Estimated by a model fitted to DFT

Formula	Symmetry	Case	Theory	Remark	Result
polar orthorhombic HfO$_2$	Pca2$_1$	vacancy–chromium complex (V$_\text{O}$–Cr$_\text{i}$)	ML-HSE06	-	binding energy (positive if they attract) (between neutral defects) 1.23 eV
monoclinic ZrO$_2$	-	silicon–hydrogen complex (Si$_\text{Zr}$–H$_\text{i}$)	estimated HSE06	-	binding energy (positive if they attract) (Si_Zr(0) + H_i(+1) → Si_Zr–H_i(+1)) 0.7 eV
α-quartz SiO$_2$	-	tin–yttrium complex (Sn$_\text{Si}$–Y$_\text{Si}$)	estimated HSE06	shallow levels aren't counted	transition level above valence band (-1/-2) 7.13 eV
monoclinic Ga$_2$O$_3$	-	carbon–silicon complex (C$_\text{Ga}$–Si$_\text{Ga}$)	ML-HSE06	-	binding energy (positive if they attract) (C_Ga(+1) + Si_Ga(+1) + 2 e⁻ → C_Ga–Si_Ga(0)) 0.33 eV